Formula; Symmetry; System; Theory; Defect formation enthalpy ΔHf [eV]
YNi2; Fd-3m; neutral Ni vacancy, Ni-rich regime; ML-DFT-r2SCAN; 1.79
Rb2BiH; Cmcm; neutral Rb vacancy, Rb-rich regime; ML-DFT-r2SCAN; 1.74
Nb2Se3; P21/m; neutral Se vacancy, Se-rich regime; ML-DFT-r2SCAN; 3.15
CaCu2O3; Pmmn; neutral Ca vacancy, Ca-rich; ML-DFT-r2SCAN; 7.61
YNiCuSn2; I-4m2; neutral Sn vacancy, Sn-rich regime; ML-DFT-r2SCAN; 1.75
MgAuPd2; I4/mmm; neutral Pd vacancy, Pd-rich regime; ML-DFT-r2SCAN; 1.14
MgZnSiO4; R-3; neutral O vacancy, O-rich regime; ML-DFT-r2SCAN; 5.61
ZnAg2V4O12; P4/nbm; neutral O vacancy, O-rich regime; ML-DFT-r2SCAN; 3.73
ordered Cd0.5Zn0.5Te; Pna21; neutral Te vacancy, Te-rich regime; ML-DFT-r2SCAN; 2.86
SnSb; Pbca; neutral Sb vacancy, Sb-rich regime; ML-DFT-r2SCAN; 1.39
Co25Si9; P212121; neutral Si vacancy, Si-rich; ML-DFT-r2SCAN; 2.16
Os3Ni2Si3; Cmcm; neutral Si vacancy, Si-rich regime; ML-DFT-r2SCAN; 2.59
Na3Ti3O8; P4mm; neutral O vacancy, O-rich; ML-DFT-r2SCAN; -0.33
MgB2C2; Cmce; neutral C vacancy, C-rich; ML-DFT-r2SCAN; 3.93
Ga2CrN3; Cmc21; neutral N vacancy, N-rich regime; ML-DFT-r2SCAN; 2.13
Zr8C5N3; R-3m; neutral N vacancy, N-rich; ML-DFT-r2SCAN; 3.35